- InSb0.125As0.875/GaSb0.125As0.875 heterostructure, pseudomorphic on In0.625Al0.375As(001): ML-HSE06+SOC (remark: this method failed a lab check) electron barrier from the first layer into the second 0.30 eV
- Si0.9375Ge0.0625/Si0.4375Ge0.5625 on Si(001): ML-HSE06+SOC (remark: this method failed a lab check) electron barrier from the first layer into the second 0.18 eV